Estimates for ideal, clean interfaces

film of B2 HoRh (100) on tetragonal InBi (001)
functional: estimated r2SCAN+rVV10
work of separation W_sep: 2.38 J/m^2

P21/c LaVO4(001) on C2/c LuNbO4(010)
functional: estimated r2SCAN+rVV10
work of separation W_sep: 1.28 J/m^2

Pm-3m CsBr(110) on P4mm PbTiO3(100)
functional: estimated r2SCAN+rVV10
work of separation W_sep: 0.56 J/m^2

film of hexagonal Ru (0001) on cubic ScPd3 (100)
functional: estimated r2SCAN+rVV10
work of separation W_sep: 4.22 J/m^2

film of fcc Pt (100) on rhombohedral GaF3 (10-14)
functional: estimated r2SCAN+rVV10
remark: this method failed a lab check: work of separation
work of separation W_sep: 0.67 J/m^2

film of bcc W (110) on hexagonal Sc5Si3 (0001)
functional: estimated r2SCAN+rVV10
work of separation W_sep: 4.06 J/m^2

film of cubic GaAs (110) on half-Heusler VFeSb (110)
functional: estimated r2SCAN+rVV10
work of separation W_sep: 2.49 J/m^2

Ca(001) on Li2SiO3(100) (lithium metasilicate structure)
functional: estimated r2SCAN+rVV10
remark: this method failed a lab check: a work of adhesion's change between two substrates
work of separation W_sep: 0.56 J/m^2

film of δ-NbN (100) on orthorhombic Mo2C (111)
functional: estimated r2SCAN+rVV10
work of separation W_sep: 3.23 J/m^2

P63/mmc MoSe2(0001) on Pnma LaFeO3(110)
functional: estimated r2SCAN+rVV10
work of separation W_sep: 0.36 J/m^2

film of D0a TaNi3 (100) on fcc Cu (110)
functional: estimated r2SCAN+rVV10
work of separation W_sep: 3.58 J/m^2

Nb (110) bonded to KCl (001) (rock salt structure)
functional: estimated r2SCAN+rVV10
remark: this method failed a lab check: a work of adhesion's change between two substrates
work of separation W_sep: 0.41 J/m^2